Learned estimates of DFT results for materials that may not exist (not first-principles results):

formula & symmetry & theory & zero-frequency electronic refractive index \\
\hline
RbCrBr3 & C2/c & ML-r2SCAN+U+rVV10 shifted to the HSE06 gap & 1.81 \\
BaYAgTe2Se & Cmcm & ML-r2SCAN+rVV10 shifted to the HSE06 gap & 2.73 \\
FeMg2F6 & P21/c & ML-r2SCAN+U shifted to the HSE06 gap & 1.430 \\
SrSc2S4 (strontium scandium sulfide) & Pnma & ML-r2SCAN shifted to the HSE06 gap & 2.50 \\
Na3Bi2(CS3)4F & P6_3/mmc & ML-r2SCAN+U shifted to the HSE06 gap & 2.33 \\
CdLu2SiAs4 & I-42m & ML-r2SCAN+rVV10 shifted to the HSE06 gap & 3.31 \\
ordered Mg0.5Hg0.25Cd0.25Se & I-42m & ML-r2SCAN shifted to the HSE06 gap & 2.39 \\
RbIn(NH2)4 & P4/n & ML-r2SCAN+rVV10 shifted to the HSE06 gap & 1.67 \\
SbOF3 & P-1 & ML-r2SCAN+rVV10 shifted to the HSE06 gap & 1.556 \\
Li5GeTeSeS2 & P-1 & ML-r2SCAN shifted to the HSE06 gap & 2.29 \\
C16H18FN & C2 & ML-r2SCAN+rVV10 shifted to the HSE06 gap & 1.72 \\
Cs3LaF7 (cesium lanthanum fluoride) & Cm & ML-r2SCAN shifted to the HSE06 gap & 1.534 \\
Rb2PbVF6 & P3112 & ML-r2SCAN+U shifted to the HSE06 gap & 1.589 \\
NaAgZrSeS2 & P2 & ML-r2SCAN+rVV10 shifted to the HSE06 gap & 2.74 \\
Ag2HgTiTeS3 & Cm & ML-r2SCAN+rVV10 shifted to the HSE06 gap & 2.87 \\
Sc2OBr3 & C2/m & ML-r2SCAN+rVV10 shifted to the HSE06 gap & 2.38 \\
C12H19Sb3O3 & P2_1 & ML-r2SCAN+rVV10 shifted to the HSE06 gap & 1.86 \\
Ag2HgPdSeS3 & P-1 & ML-r2SCAN+rVV10 shifted to the HSE06 gap & 3.32 \\
C2Na7Ag2NO13V2 & P-1 & ML-r2SCAN+U+rVV10 shifted to the HSE06 gap & 1.80 \\
ZnNi2VO6 (zinc nickel vanadium oxide) & P2_1/c & ML-r2SCAN+U shifted to the HSE06 gap & 2.91 \\
CsCrCl3 & C2/c & ML-r2SCAN+U+rVV10 shifted to the HSE06 gap & 1.74 \\
Ca8AlV3O16 (calcium aluminum vanadium oxide) & P-1 & ML-r2SCAN+U shifted to the HSE06 gap & 2.10 \\
Na5Re2O10 (sodium rhenium oxide) & P2_1/c & ML-r2SCAN+rVV10 shifted to the HSE06 gap & 1.90 \\
Sr4PS2Br & I4/mmm & ML-r2SCAN+rVV10 shifted to the HSE06 gap & 2.21 \\